Output of a DFT surrogate (not calculations):

Ag₂CdSiTe₄ in I4̄2m, no. 121, Agᵢ migration, ion charge: 1, path: the easiest by ML-HSE06 on a learned potential's paths => migration energy barrier 0.22 eV
Ag₂NiAlF₇ in Imm2, no. 44, vacancy-mediated silver self-diffusion, ion charge: 1, path: the easiest by ML-r2SCAN+U on a learned potential's paths => migration energy barrier 0.16 eV